Estimates, from a fitted model

ML-estimated atomic volume [Å³]:
Gd₃Si₂S₈Cl 22
P2₁/c H₈O₅C₂ 8.6
Sc₆Y₆Rb₁₀O₂₃ 16.0
NiBH4IO4 11.6
Er₂TbGe₂ 24
Hf₂Na₂Ba₃Te₈ 35
InLiSi 20
As₂Se₃O₁₁ 13.7